formula; space group; functional; resistivity ρ at 300 K [micro-ohm cm]
NiRh₅Pt₆; Immm; ML-PBEsol with spin–orbit coupling; 20.1
Ta₄ZnAlC₂; P6̄m2; ML-DFT (r2SCAN); 24.9
Ti₄FeB₆Ir₃Rh₆; P6̄m2; ML-DFT (r2SCAN); 63
La2Dy3Ga4; P21/c; ML-DFT (r2SCAN); 273
RhIrCuSn; F4̄3m; ML-DFT (r2SCAN); 4.9
Al₁₅Cr₃PdRh₄; P4/mmm; ML-DFT-PBEsol; 35.3
Sm₃BiTe₂; Fddd; ML-DFT (r2SCAN); 30.4
NiSi; P63/mmc; ML-PBEsol with spin–orbit coupling; 7.2
YScAl3Ge6; Imm2; ML-DFT (r2SCAN); 33.9
Ca₅Al₅Ga; P6̄m2; ML-PBEsol with spin–orbit coupling; 58
LaBaGa5; P4/mmm; ML-DFT (r2SCAN); 51
La₂AlCu₂; P4/mbm; ML-DFT (r2SCAN); 87